TiNb2O4 [Amm2], (001) surface / ML-r²SCAN / work function 3.53 eV
hexagonal nickel palladium telluride NiPdTe3(21-30) [P6_3mc] / ML-r²SCAN / work function 4.83 eV